- orthorhombic calcium beryllium iodide (Ca2BeI6) (Cmce, No. 64), (100) face, from the bulk band edges: ML-HSE06 ionization potential 7.07 eV
- SrNbO2N (I4cm), (110) surface, from the bulk band edges: ML-HSE06 ionization potential 5.81 eV
- rhombohedral nickel iridium oxide (Ni29Ir2O32) (R-3m, No. 166), (11-20) face, from the bulk band edges: ML-HSE06 ionization potential 5.14 eV
- monoclinic Ca3P2O8(010) surface (P2_1/c, No. 14), from the bulk band edges: ML-HSE06 ionization potential 7.73 eV
- monoclinic GdBrF2(001) surface (P2_1/m, No. 11), from the bulk band edges: ML-r²SCAN ionization potential 7.93 eV
- rhombohedral Se(10-11) surface (R-3, No. 148), from the bulk band edges: ML-HSE06 ionization potential 5.65 eV
- rhombohedral ZrLuO3F(11-20) surface (R3m, No. 160), from the bulk band edges: ML-r²SCAN ionization potential 5.95 eV
- tetragonal indium aluminum arsenide (In2AlAs3) (I-4m2, No. 119), (116) face, from the bulk band edges: ML-r²SCAN+rVV10 ionization potential 5.20 eV
- Mg(H2AsO2)2 (C2/c), (100) surface, from the bulk band edges: ML-HSE06 ionization potential 6.68 eV
- monoclinic lithium barium gallium oxide (LiBa2GaO4) (P2_1/m, No. 11), (100) face, from the bulk band edges: ML-r²SCAN ionization potential 4.15 eV
- tetragonal Zn3Sb2As4(100) surface (I4_122, No. 98), from the bulk band edges: ML-r²SCAN+rVV10 ionization potential 4.85 eV
- tetragonal CaBa2O2F2(001) surface (I4/mmm, No. 139), from the bulk band edges: ML-HSE06 ionization potential 4.18 eV
- monoclinic barium cadmium oxide (Ba2CdO3) (C2/c, No. 15), (11-1) face, from the bulk band edges: ML-HSE06 ionization potential 4.34 eV
- triclinic cerium titanium oxide (CeTi2O5) (P-1, No. 2), (10-1) face, from the bulk band edges: ML-r²SCAN+U ionization potential 3.28 eV
- orthorhombic barium niobium oxide (BaNb2O6) (C222_1, No. 20), (010) face, from the bulk band edges: ML-r²SCAN ionization potential 6.40 eV
- tetragonal ordered Al0.5In0.2Ga0.3Sb(110) surface (I4, No. 79), from the bulk band edges: ML-HSE06 ionization potential 4.94 eV